Crystal; Symmetry; Case; Theory; Ionization potential [eV]
monoclinic ScWN3; C2/c; (111) slab, from the bulk band edges; ML-r²SCAN; 5.78
NbV3O8; P4/mnc; (101) surface, from the bulk band edges; ML-r²SCAN+U; 5.78